These calculated values have been blurred a little, so none is exact

Q: What does approximate HSE06 give for a N_i interstitial beside an extra, interstitial N atom in diamond cubic Si?
A: The binding energy (positive if they attract) (between neutral defects) is 4.01 eV.

Q: What does approximate HSE06 give for O on N's site next to interstitial N in wurtzite AlN (space group P63mc) (remark: the host may rearrange around O_N–N_i(+1))?
A: The binding energy (positive if they attract) (O_N(+1) + N_i(0) → O_N–N_i(+1)) is 0.05 eV.